Estimates from a network trained on simulations for materials that may not exist (not simulated directly).

- magnesium potassium phosphate (space group P6_3): ML-DFT-r2SCAN G 23.9 GPa
- Na3MnH7 (space group P4_2/mnm): ML-DFT-r2SCAN predicted band-gap energy 2.46 eV
- amorphous Si72Al28 oxynitride with 72% N: ML-r²SCAN+rVV10 (remark: a learned potential made the glass) material density 2.98 g/cc
- BaZrO3(100) grown on SiO2(100) (P4_12_12): ML-r²SCAN+rVV10 with HSE06 band edges valence-band edge of BaZrO3 above that of SiO2 1.42 eV